Machine-learning estimates, not calculations

crystal & system & theory & remark & transition level below conduction band (-2/-3) [eV] \\
\hline
wurtzite GaN & Ga vacancy beside Y in place of one Ga atom & ML-predicted HSE06 & shallow levels aren't counted & 0.99 \\